Calculated results with some random noise added

## 4H-carborundum, B at the Si position
approximate HSE06 results
remark: at or just beyond a band edge in HSE06
(+/0) CTL above the VBM: 0.01 eV